These calculated values have been blurred a little, so none is exact.

The approximate hybrid DFT (HSE06) number for the (0 0 1) in-plane migration barrier of interstitial N diffusion in bulk 2H-molybdenum disulphide (charge state -1) is 2.10 eV.
Question: For interstitial S diffusion in polar orthorhombic hafnia (charge state +2), what is the [0 0 1] migration barrier in approximate hybrid DFT (HSE06)? Answer: 1.05 eV.
The [0 0 1] migration barrier obtained with approximate hybrid DFT (HSE06) for interstitial Na diffusion in rutile germania (charge state +1) is 0.3 eV.
Within approximate DFT (r2SCAN), the three-dimensional migration energy for interstitial H diffusion in zinc blende cadmium telluride (charge state +1) comes to about 0.64 eV.
When Hf migration by the interstitial mechanism in SiC (P63mc, 4H, charge 0) (remark: The lowest form's or the saddle's largest moves, in the smaller cell and then in HSE06, add up to over 0.8 Å, so HSE06's value is less sure) is treated with approximate DFT (r2SCAN), the (0 0 1) in-plane migration barrier is about 2.1 eV.
For the three-dimensional migration energy of the Sn–vacancy pair moving on the Ga sublattice in zinc blende gallium antimonide (charge state -2), approximate DFT (r2SCAN) yields 2.10 eV.
In the case of Pd migration by the interstitial mechanism in Y3Al5O12 (Ia-3d, garnet, charge +2), the three-dimensional migration energy from approximate DFT (r2SCAN) is 0.6 eV.
If approximate hybrid DFT (HSE06) is used for Cl migration by the vacancy mechanism in ZrO2 (P21/c, monoclinic, on O's site, paired with a vacancy of O, charge +3), the resulting (1 0 0) in-plane migration barrier is about 2.43 eV.
Result for interstitial Cl diffusion in 4H-silicon carbide (charge state +1), approximate DFT (r2SCAN) level, (0 0 1) in-plane migration barrier: about 2.1 eV.
